Neural-network predictions for known or invented materials (not calculations):

Formula	Space group	Theory	Birefringence at 589 nm
Na3Zn(CO3)(PO4)	P-1, No. 2	ML-r²SCAN shifted to the HSE06 gap	0.08
Sr3BiCuTi3O12	Cc, No. 9	ML-r²SCAN shifted to the HSE06 gap	0.5
LaBiSe3	Pnma, No. 62	ML-r²SCAN+rVV10 shifted to the HSE06 gap	0.4
K2Zn2O3	P21/c, No. 14	ML-r²SCAN shifted to the HSE06 gap	0.03
RbZrF6	R-3m, No. 166	ML-r²SCAN shifted to the HSE06 gap	0.3
In4V2O9	Cc	ML-r²SCAN+U shifted to the HSE06 gap	0.15
Ca4U3Si4O17	C2/m	ML-r²SCAN+U shifted to the HSE06 gap	0.3
MoGe2F8	C2/m, No. 12	ML-r²SCAN+rVV10 shifted to the HSE06 gap	0.15
HgZnS	P3m1, No. 156	ML-r²SCAN+rVV10 shifted to the HSE06 gap	0.4
SrGaPaO5	C2/c, No. 15	ML-r²SCAN shifted to the HSE06 gap	0.04
Ce(OH)2F	P21/m, No. 11	ML-r²SCAN+U shifted to the HSE06 gap	0.03
Li5TbS4	P21, No. 4	ML-r²SCAN shifted to the HSE06 gap	0.04